* amorphous As51Y27Sr22 oxide: an ML model of a learned potential density ρ 4.34 g/cm3
* Al–Si–O–N glass (20.3 at.% Al, 20.3 at.% Si, 35.6 at.% O and 23.7 at.% N): an ML model of a learned potential density ρ 2.83 g/cm3
* SiSbTeS glass (atomic ratio Si:Sb:Te:S = 41:13:39:7): an ML model of a learned potential density ρ 4.22 g/cm3
* GeSiSbSeS glass (atomic ratio Ge:Si:Sb:Se:S = 10:6:12:28:44): an ML model of a learned potential density ρ 3.33 g/cm3